Approximate values: calculated results with some random noise added.

Question: For Ag(i) diffusion in 3C-silicon carbide (F-43m, No. 216, 1+ charge state), what is the three-dimensional migration energy in approximate r2SCAN? Answer: 0.9 eV.
The value we adopt for the approximate r2SCAN free energy of grain boundary segregation of Ba in the Ag matrix (T = 750 K) is about -1.26 eV.
With approximate HSE06, the metastable (+/0) CTL below the CBM for a zinc–sulfur defect pair (Zn(Ga)–S(O)) in β-gallia is about 2.20 eV.
Applied to S on Si's site next to interstitial Si in diamond cubic Si (Fd-3m) (remark: S_Si–Si_i(0) has rearranged away from the named sites), approximate HSE06 gives the binding energy (> 0 is attractive) for neutral pair from neutral constituents as 4.21 eV.
Property: lowest energy found at a separation of 4.54 Å relative to the nearest-neighbor pair (charge state -1); system: a cadmium–arsenic defect pair (Cd(Ga)–As(N)) in wurtzite gallium(III) nitride (P63mc, No. 186) (remark: As_N–Cd_Ga can rearrange into a lower defect); approximate r2SCAN value: about -0.02 eV.
